# Properties predicted by machine learning for possibly hypothetical materials

Pr3Rh5O12 (space group Ia-3d); ML-r²SCAN shifted to the HSE06 gap (remark: 4f levels left out); predicted offset of the absorption onset above the band gap: 0.125 eV
Sr6MgFe2WO14 (space group P4/n); ML-r2SCAN; ferromagnetic stabilization energy relative to the lowest competing magnetic order: 0 meV per magnetic atom